Estimates from a network trained on simulations

ML-DFT-r2SCAN run on Hf2Zr6In3RuN3 (P4/mmm, No. 123) finished: predicted band gap = 0.0 eV
ML-DFT-r2SCAN run on BiAs3O9 (10-2) (P21/m, No. 11), from the bulk band edges finished: ionization potential = 8.1 eV
ML-r²SCAN, quasi-harmonic to first order run on RbTi3N4 (P21/m) finished: mean linear thermal expansion at 300 K by r2SCAN = 10 10⁻⁶/K
ML-r²SCAN with HSE06's shift run on La-Zr-Sb amorphous alloy (31 at.% Zr and 15 at.% Sb, balance La) (remark: a learned potential made the glass; this method failed a lab check) finished: predicted Tauc gap = 2.3 eV
ML-r²SCAN with HSE06's shift run on Ta-Ge amorphous alloy (39 at.% Ge, balance Ta) (remark: a learned potential made the glass; this method failed a lab check) finished: predicted Tauc gap = 2.7 eV
ML-r²SCAN+rVV10 with HSE06 band edges run on hexagonal CuAlO2(10-10) grown on cubic PtP2(100) finished: valence offset (film less substrate) = -0.7 eV
ML-DFT-r2SCAN run on Zr3AlIr2Rh10 (Pmm2, No. 25) finished: predicted band gap = 0.0 eV
ML-DFT-HSE06 run on HgP3 (C2/m) finished: predicted band gap = 1.0 eV
an ML model of a learned potential run on amorphous titanium silicon yttrium strontium oxide (Ti0.68Si0.13Y0.11Sr0.08O1.865) finished: density = 4.2 g/cm³
ML-DFT-r2SCAN run on Hf12CoAgC8 (Cmcm, No. 63) finished: plasma frequency = 2.4 eV
ML-r²SCAN+rVV10 with HSE06 band edges run on In(101) coating on SnO(001) finished: electron barrier = -0.4 eV
ML-r²SCAN+rVV10 with HSE06 band edges run on Ima2 Sr2In2O5(100) on Pnma SnS(100), fit 2 finished: valence offset (film less substrate) = -0.8 eV
ML-DFT-r2SCAN run on ordered PdGe0.5Si0.5 (100) (P21/m, No. 11) finished: surface energy = 1.2 J/m²
ML-r²SCAN+rVV10 run on KScGeS4 (P21), (001) surface finished: ionization potential = 4.2 eV
ML-DFT-r2SCAN run on Cd2GaF7 (P21/c, No. 14) finished: static dielectric constant = 8
ML-r²SCAN with HSE06 band edges run on ordered Ge0.125Si0.875 (P-43m, No. 215), Al at the Ge position (AlGe) (remark: further charges may be stable) finished: transition level above valence band (0/-1) = 0.0 eV
ML-DFT-r2SCAN run on K4La3ScS8 (P-3m1, No. 164) finished: electronic permittivity by r2SCAN = 4.6
ML-DFT-r2SCAN run on aeschynite-type CaNb2O6, neutral O-site vacancy (VO), under oxygen-rich conditions finished: formation energy = 6.0 eV
ML-r²SCAN+rVV10 run on C16H18FN (P21/c) finished: hole mass = 9 m_e
ML-r²SCAN+rVV10 run on Rh(001) coating on B-terminated Ta2B(001) (remark: this method failed a lab check) finished: work of separation = 5.7 J/m²
ML-r²SCAN+rVV10 with HSE06 band edges run on Al3Sc(111) on La2SiO5(−101) (X1 oxyorthosilicate structure) finished: electron barrier = 2.1 eV
ML-r²SCAN and r²SCAN+rVV10 run on BiS2 (P21) finished: electronic permittivity = 12
ML-r²SCAN with HSE06 band edges run on TiCr2/BeTe(110) metal-semiconductor junction (remark: this method failed a lab check) finished: electron barrier = 1.3 eV
ML-DFT-r2SCAN run on MgPt3Y5 (C2/c) finished: formation energy = -1.0 eV per atom
ML-HSE06+SOC run on AlxGa1−xN (x = 0.375)/InxAl1−xN (x = 0.25) heterojunction, strained to Al0.1875Ga0.8125N (10−10) (remark: this method failed a lab check) finished: hole barrier from the first layer into the second = 0.0 eV
ML-DFT-HSE06 run on MnHfGeO6 (P42nm, No. 102) finished: predicted band gap = 2.7 eV
ML-r²SCAN+rVV10 run on Ba2ZnAs6 (P63/m, No. 176) finished: predicted band gap = 0.6 eV
ML-r²SCAN+rVV10, from the Fermi surface run on YNi2Ge (Cmcm, No. 63) finished: mean plasma frequency = 4.0 eV
ML-r²SCAN+rVV10 run on Mn3Te10IrRh (P2/m, No. 10) finished: shear modulus = 22 GPa
ML-r²SCAN and r²SCAN+rVV10 run on LiTl2IrCl6 (P-3m1) finished: static dielectric constant = 11
ML-DFT-r2SCAN run on Be/Ga2AsP(001) metal-semiconductor junction finished: interface energy = 1.6 J/m²
ML-DFT-r2SCAN run on Ca16Cu8Se23 (P-1, No. 2) finished: shear modulus = 27 GPa